Surrogate-model predictions

a film of rhombohedral Ga2O3(01-12) on monoclinic Ta2O5(110) was studied in estimated r2SCAN+rVV10, where its work of separation per unit area equals 1.24 J/m².
Within estimated r2SCAN+rVV10, a film of cubic ThN(100) on hexagonal YB2(10-11) is found to have a work of separation per unit area of 1.7 J/m².
a film of L12 VIr3(110) on orthorhombic ZnSb(100) was studied in estimated r2SCAN+rVV10 (remark: this method failed a lab check: work of separation), where its work of separation per unit area equals 3.01 J/m².
Pnnm NiSb2(101) on Fm-3m Mg2Si(110) was studied in estimated r2SCAN+rVV10 (remark: this method failed a lab check: work of separation), where its work of separation per unit area equals 1.26 J/m².